Neural-network predictions for possibly hypothetical materials.

ML-DFT-r2SCAN run on La2O16P5 [Pc] finished: hole effective mass = 14 m₀